junction between Ga0.375In0.625As and Ga0.8125Al0.1875Sb grown on GaSb(001) by ML-HSE06 + spin-orbit coupling (remark: this method failed a lab check) => electron barrier from the first layer into the second 1.00 eV